# Approximate values from a learned model for materials that may not exist

* a-Al₂O₃ covered by Sn₃Pt, with 7 interfacial O atoms per nm²: ML-r²SCAN (remark: a learned potential made the glass) unrelaxed W_ad 2.27 J m⁻²
* a-SiO₂ covered by crystalline MoN: ML-r²SCAN (remark: a learned potential made the glass) unrelaxed W_ad 1.12 J m⁻²
* a-Al₂O₃ covered by crystalline TaYC₂: ML-r²SCAN (remark: a learned potential made the glass) unrelaxed W_ad 2.00 J m⁻²
* a-HfO₂ covered by crystalline HfGaN₂: ML-r²SCAN (remark: a learned potential made the glass) unrelaxed W_ad 2.31 J m⁻²